Approximate values from a learned model for known or invented materials (not simulated directly):

crystal	space group	method	remark	result
TaN(100)/1L-TiS3	-	ML-r2SCAN+rVV10	-	work of adhesion W_adh for rigid separation 3.84 J m⁻²
I-42m NiSi3P4(100) contacted by P63/mmc Ru(10-10)	-	ML-r2SCAN+rVV10 with HSE06 band edges	this method failed a lab check	Schottky barrier Φn 0.52 eV
Er2Pd5Au5	Pccm	ML-r2SCAN	4f levels left out	predicted VBM–CBM gap 0.00 eV
CdTaO4	P21/c, no. 14	ML-r2SCAN and HSE06	-	static k value 31.7